Values estimated by a neural network for known or invented materials (not simulated directly):

Crystal & Space group & Functional & Debye temperature [K] \\
\hline
Sc3Cu4In4 & Immm & ML-DFT-r2SCAN & 306 \\